Estimated by a model fitted to DFT

compound; system; theory; result
Ge; Liᵢ-F_{Ge}; estimated HSE06; association energy (F_{Ge}• + Liᵢ• → (F_{Ge}–Liᵢ)••, > 0 is attractive) 0.54 eV
GaN; Cuᵢ-Mo_{Ga}; ML-estimated HSE06; association energy (Mo_{Ga}× + Cuᵢ• → (Mo_{Ga}–Cuᵢ)•, > 0 is attractive) 0.64 eV